ML-HSE gives CrMgF₆ (R3̄, #148) an electronic dielectric constant of 2.36.